Estimates from a network trained on simulations for real and hypothetical materials:

## BAl$_{3}$As$_{4}$ (space group P$\bar{4}$3m), Be-on-B substitution
ML-hybrid DFT (HSE06) results
remark: further charges may be stable
charge-state transition level (+1/0) under the CBM: 1.64 eV

## AgGaO$_{2}$ (space group R$\bar{3}$m), Sr-on-Ag substitution
ML-r2SCAN with HSE06 band edges results
remark: further charges may be stable
charge-state transition level (+1/0) under the CBM: 0.02 eV

## SrY$_{3}$HfN$_{5}$ (space group P2$_{1}$/m), Si-on-Y substitution
ML-hybrid DFT (HSE06) results
remark: further charges may be stable
charge-state transition level (+1/0) under the CBM: 0.01 eV

## NaIn$_{2}$AsS$_{2}$ (space group I$\bar{4}$m2), Sn-on-In substitution
ML-hybrid DFT (HSE06) results
remark: further charges may be stable
charge-state transition level (+1/0) under the CBM: 0.01 eV